Rough figures, taken from calculations and perturbed at random

{"compound": "SiC", "space_group": "P63mc", "system": "0 state of interstitial Pd, 4H", "method": "approximate r2SCAN", "hopping barrier for long-range diffusion (within the (0 0 1) plane) [eV]": 0.72}
{"compound": "diamond cubic Si", "system": "antimony atom occupying a silicon site next to a vacancy on the silicon site", "method": "approximate HSE06", "remark": "the host may rearrange around v_Si(-2)", "energy gain upon Sb_Si(+1) + v_Si(-2) + e⁻ → Sb_Si–v_Si(-2) [eV]": 1.74}
{"compound": "germanium", "system": "substitutional Sb on the Ge site in the first coordination shell of B occupying one Ge site", "method": "approximate HSE06", "binding energy (positive if they attract) (Fermi level at the conduction band's bottom) [eV]": 0.5}
{"compound": "crystalline InGaZnO4, with Ga and Zn ordered in rows", "system": "Hf on In's site next to Zn on Ga's site", "method": "approximate HSE06", "binding energy in the neutral charge state [eV]": 2.73}